Approximate values from a learned model for known or invented materials.

Compound & Space group & Case & Theory & CBM depth below vacuum [eV] \\
\hline
CaFeScO4 & P21/c & (10-2) surface, from the bulk band edges & ML-r2SCAN meta-GGA & 2.78 \\